Surrogate-model predictions

CuAu-I ordered InGaAs2 [P-4m2, #115], silicon-molybdenum pair (Si_Ga–Mo_Ga), ordered arrangement of the alloy atoms by ML-estimated HSE06 hybrid DFT → binding energy (positive if they attract) (Mo_Ga(+1) + Si_Ga(+1) → Mo_Ga–Si_Ga(+2)) -0.27 eV